Machine-learning estimates, not calculations

Q: What does ML-r²SCAN+rVV10 give for I41/amd Sn(110)/R-3m Y2C(0001)?
A: The work of separation W_sep is 2.39 J/m^2.

Q: What does ML-r²SCAN+rVV10 give for F-43m InAs(100) on I-4 ZnGa2Te4(100)?
A: The work of separation W_sep is 0.61 J/m^2.

Q: What does ML-r²SCAN+rVV10 give for P-3m1 SiTe2(01-11)/I4/mmm Dy2O2Te(102) (remark: this method failed a lab check: work of separation)?
A: The work of separation W_sep is 0.55 J/m^2.

Task: estimate the ML-r²SCAN+rVV10 result for Pm-3m LaAlO3(110)/Pnma YCrO3(001).
Answer: work of separation W_sep 3.65 J/m^2